Estimates, from a fitted model

Columns: ML-estimated fundamental gap [eV]; ML-estimated static permittivity; ML-estimated melting point [kelvin]; ML-estimated bulk modulus B [GPa]; ML-estimated θ_D [K]
InAs2Se4Cl: 1.7, 30, 750, 23.7, 183
KMn2Te7Cd2Ag5: 1.2, 12, 1000, 34.2, 134
Mg2GeS4: 3.2, 9, 1400, 56, 375
Li0.6Sn1.8Ge0.2As2: 0.72, 20, 820, 42.9, 239
CuZnAlSe3: 2.5, 9, 1400, 70, 269
Ga1.69Te0.3Sb0.31: 0.68, 24, 660, 45.8, 223
HfSe0.12S1.88: 1.8, 26, 1700, 39.6, 232
BiSbTe2S: 0.28, 120, 900, 42.5, 177
Cu2CdGeS3.57Se0.43: 1.9, 10, 1200, 75, 287
Ge0.95Cr0.05I2: 1.9, 16, 600, 17.8, 131
SnAg2BaO4 (P3_1, #144): 2.1, 12, 1300, 74, 235
HPd3Cl7: 2.0, 5.6, 500, 16.4, 158
TmV0.9Ga0.1O4: 3.6, 11, 1900, 142, 422
Cs2LiYI6: 4.1, 8.0, 920, 13.3, 120
Al0.9In0.1N (P6_3mc, #186): 4.9, 10, 2400, 193, 819
Ni0.3Cu0.7F2: 3.8, 5.2, 1100, 83, 377
KGeAs: 0.9, 12, 920, 35.7, 257
PbTl4O3: 1.4, 22, 810, 23.9, 120
BaGdTe3Ag: 1.4, 16, 1400, 37.2, 173
OC2(SN)2: 3.0, 4.3, 340, 8.9, 204
Cl7Cu6La5O4: 2.9, 14, 1300, 69, 283
Al0.95Ga0.05As0.8Sb0.2: 1.8, 11, 1600, 70, 360
In0.5Pb0.5Sb4Te4S3: 0.63, 140, 840, 36.0, 181
Pr2O6S: 6.0, 14, 1800, 111, 390